Estimated by a model fitted to DFT

When NaScO2(0001) covered by Co2Al9(101) is calculated with surrogate r²SCAN+rVV10 (remark: this method failed a lab check: work of separation), the W_sep is 1.4 J m⁻².
When SrHBr(001) covered by cubic NbN(100) is calculated with surrogate r²SCAN+rVV10 (remark: this method failed a lab check: work of separation), the W_sep is 0.5 J m⁻².
We ran surrogate r²SCAN+rVV10 on FeSi(110) covered by Th3P4(110) and found that its W_sep is 2.7 J m⁻².
We ran surrogate r²SCAN+rVV10 on CaHBr(001) covered by NaScO2(0001) and found that its W_sep is 0.2 J m⁻².
When La4Ti3O12(0001) covered by HfRu(110) is calculated with surrogate r²SCAN+rVV10 (remark: this method failed a lab check: work of separation), the W_sep is 1.4 J m⁻².
When I4/mcm W5Si3(110) on Pnma SnS(100) is calculated with surrogate r²SCAN+rVV10 (remark: this method failed a lab check: work of separation), the W_sep is 1.5 J m⁻².
When Mo(100) covered by ZrRu(100) is calculated with surrogate r²SCAN+rVV10, the W_sep is 6.7 J m⁻².
When the Pd(001)–Mo2C(111) interface is calculated with surrogate r²SCAN+rVV10 (remark: this method has passed no lab check, and failed one on pairs that react), the W_sep is 4 J m⁻².